Estimated by a model fitted to DFT

{"compound": "cubic beryllium sulfide (100) deposited on cubic sodium fluoride (100)", "method": "surrogate r2SCAN+rVV10", "work of separation [J/m²]": 0.73}
{"compound": "tetragonal Nb3B2(110) deposited on tetragonal TaMoN(001)", "method": "surrogate r2SCAN+rVV10", "work of separation [J/m²]": 3.06}
{"compound": "Pm-3m TbMg(111) on P63/mmc Ti(0001)", "method": "surrogate r2SCAN+rVV10", "work of separation [J/m²]": 2.64}
{"compound": "antiperovskite Ti3AlN(110) deposited on monoclinic tantalum diantimonide (001)", "method": "surrogate r2SCAN+rVV10", "work of separation [J/m²]": 3.63}
{"compound": "tetragonal zinc gallium telluride (001) deposited on chalcopyrite copper aluminum ditelluride (001)", "method": "surrogate r2SCAN+rVV10", "work of separation [J/m²]": 0.82}
{"compound": "I4/m Nb5Te4(110) on Pnma IrGe(011)", "method": "surrogate r2SCAN+rVV10", "work of separation [J/m²]": 1.25}
{"compound": "monoclinic niobium diantimonide (20-1) deposited on cubic cobalt disilicide (111)", "method": "surrogate r2SCAN+rVV10", "work of separation [J/m²]": 1.74}
{"compound": "P63/mmc Ta3AlC2(0001) on Pnma LaFeO3(100)", "method": "surrogate r2SCAN+rVV10", "remark": "this method failed a lab check: work of separation", "work of separation [J/m²]": 2.52}
{"compound": "cubic titanium carbide (100) deposited on tetragonal molybdenum disilicide (110)", "method": "surrogate r2SCAN+rVV10", "work of separation [J/m²]": 2.84}
{"compound": "hexagonal magnesium(10-10) deposited on silicon carbide (100) [F-43m]", "method": "surrogate r2SCAN+rVV10", "remark": "this method failed a lab check: work of separation", "work of separation [J/m²]": 3.37}
{"compound": "interface between antimony(0001) and δ-MoN-type molybdenum mononitride (10−11)", "method": "surrogate r2SCAN+rVV10", "remark": "this method has passed no lab check, and failed one on pairs that react", "work of separation [J/m²]": 1.58}
{"compound": "R-3m Bi2Te3(0001) on F-43m GaP(111)B", "method": "surrogate r2SCAN+rVV10", "work of separation [J/m²]": 0.41}
{"compound": "cubic zinc sulfide (111)B deposited on rhombohedral KErTe2(0001)", "method": "surrogate r2SCAN+rVV10", "work of separation [J/m²]": 0.6}
{"compound": "A15 Nb3Au(100) deposited on orthorhombic CaAg(001)", "method": "surrogate r2SCAN+rVV10", "work of separation [J/m²]": 2.28}
{"compound": "rhombohedral molybdenum diboride (01-12) deposited on cubic niobium-germanium(110)", "method": "surrogate r2SCAN+rVV10", "work of separation [J/m²]": 4.69}
{"compound": "Fm-3m Mg2Si(110) on C2/m BaBiO3(111)", "method": "surrogate r2SCAN+rVV10", "work of separation [J/m²]": 3.09}
{"compound": "C40 tantalum digermanide (0001) deposited on cubic indium phosphide (100)", "method": "surrogate r2SCAN+rVV10", "remark": "this method failed a lab check: work of separation", "work of separation [J/m²]": 2.03}
{"compound": "Fm-3m Ni(100) on Cmcm Pd3Te2(110)", "method": "surrogate r2SCAN+rVV10", "work of separation [J/m²]": 3.01}
{"compound": "rock-salt cadmium oxide (100) deposited on rhombohedral KLaTe2(10-14)", "method": "surrogate r2SCAN+rVV10", "work of separation [J/m²]": 0.77}
{"compound": "hexagonal cadmium(10-10) deposited on cubic dysprosium dihydride (110)", "method": "surrogate r2SCAN+rVV10", "work of separation [J/m²]": 1.18}
{"compound": "Cmcm TiSi2(010) on Cmcm CaTi2O4(001)", "method": "surrogate r2SCAN+rVV10", "work of separation [J/m²]": 2.05}
{"compound": "rhombohedral RbHoS2(10-14) deposited on trigonal magnesium chloride (0001)", "method": "surrogate r2SCAN+rVV10", "work of separation [J/m²]": 0.22}
{"compound": "interface between zinc(0001) and wolframite-type indium tantalate (010)", "method": "surrogate r2SCAN+rVV10", "remark": "this method failed a lab check: a work of adhesion's change between two substrates", "work of separation [J/m²]": 0.88}
{"compound": "Pm-3m YbIn(111) on P-6m2 LiPd(0001)", "method": "surrogate r2SCAN+rVV10", "work of separation [J/m²]": 2.54}